Estimates for ideal, clean interfaces

According to ML-estimated r²SCAN+rVV10, a TbZn(100) [Pm-3m]/CaCd2P2(0001) [P-3m1] stack (remark: this method failed a lab check: work of separation) has a work of separation of 1.89 J/m².
At the ML-estimated r²SCAN+rVV10 level, a Gd2BiO2(001) [I4/mmm]/ZrO2(100) [P4_2/nmc] stack (remark: this method failed a lab check: work of separation) shows a work of separation of 2.01 J/m².
According to ML-estimated r²SCAN+rVV10, a Nb3Se4(10-10) [P6_3/m]/Co2Si(001) [Pnma] stack has a work of separation of 1.86 J/m².
At the ML-estimated r²SCAN+rVV10 level, a CaO(100) [Fm-3m]/GaAsO4(01-12) [P3_121] stack shows a work of separation of 0.84 J/m².
According to ML-estimated r²SCAN+rVV10, a Hf(10-11) [P6_3/mmc]/LaRhO3(100) [Pnma] stack (remark: this method failed a lab check: work of separation) has a work of separation of 5.64 J/m².
At the ML-estimated r²SCAN+rVV10 level, a TaN(10-10) [P-62m]/NdB6(111) [Pm-3m] stack shows a work of separation of 3.34 J/m².
At the ML-estimated r²SCAN+rVV10 level, a GaS(0001) [P6_3/mmc]/TbPO4(100) [I4_1/amd] stack shows a work of separation of 0.35 J/m².
According to ML-estimated r²SCAN+rVV10, a V2C(111) [Pbcn]/NbPd3(112) [I4/mmm] stack has a work of separation of 3.81 J/m².
According to ML-estimated r²SCAN+rVV10, a Fe3Al2Si4(010) [Cmcm]/Th2N2Te(103) [I4/mmm] stack (remark: this method failed a lab check: work of separation) has a work of separation of 1.71 J/m².
According to ML-estimated r²SCAN+rVV10, the interface between Ta(110) and GeO2(100) (rutile structure) (remark: this method failed a lab check: a work of adhesion's change between two substrates) has a work of separation of 4.26 J/m².
According to ML-estimated r²SCAN+rVV10, a Ru2B3(10-10) [P6_3/mmc]/CdZnTe2(100) [P-4m2] [zincblende (110)] stack (remark: this method failed a lab check: work of separation) has a work of separation of 1.17 J/m².
At the ML-estimated r²SCAN+rVV10 level, a GeTe(11-20) [R3m]/CsPbBr3(100) [Pm-3m] stack shows a work of separation of 0.33 J/m².
According to ML-estimated r²SCAN+rVV10, a W(111) [Im-3m]/CaZn2As2(10-11) [P-3m1] stack (remark: this method failed a lab check: work of separation) has a work of separation of 2.19 J/m².
According to ML-estimated r²SCAN+rVV10, a CeO2(110) [Fm-3m]/Ba2ZrO4(001) [I4/mmm] stack has a work of separation of 0.86 J/m².
According to ML-estimated r²SCAN+rVV10, a CaWO4(112) [I4_1/a]/ScAlO3(100) [Pnma] stack has a work of separation of 1.29 J/m².
At the ML-estimated r²SCAN+rVV10 level, Fm-3m PaAs(100) on Fm-3m Rh(111) shows a work of separation of 4.41 J/m².
At the ML-estimated r²SCAN+rVV10 level, a WSi2(001) [I4/mmm]/CaO(100) [Fm-3m] stack (remark: this method failed a lab check: work of separation) shows a work of separation of 0.83 J/m².
At the ML-estimated r²SCAN+rVV10 level, a ZrS(001) [P4/nmm]/NiGe(001) [Pnma] stack shows a work of separation of 1 J/m².
At the ML-estimated r²SCAN+rVV10 level, a MoP(0001) [P-6m2]/AlPO4(10-10) [P3_121] stack (remark: this method failed a lab check: work of separation) shows a work of separation of 1.19 J/m².
According to ML-estimated r²SCAN+rVV10, a PbTiO3(110) [Pm-3m]/RuS2(100) [Pa-3] stack has a work of separation of 0.97 J/m².
According to ML-estimated r²SCAN+rVV10, Pnma NiGe(101) on P63/mmc Ti(0001) has a work of separation of 4.26 J/m².
According to ML-estimated r²SCAN+rVV10, a NbN(10-10) [P-6m2]/NiAs(10-11) [P6_3/mmc] stack has a work of separation of 1.72 J/m².
At the ML-estimated r²SCAN+rVV10 level, a Nb6C5(11-1) [C2/m]/Si(100) [Fd-3m] stack (remark: this method failed a lab check: work of separation) shows a work of separation of 2.8 J/m².
At the ML-estimated r²SCAN+rVV10 level, a Zr2Se(100) [Pnnm]/HoMg(110) [Pm-3m] stack shows a work of separation of 1.75 J/m².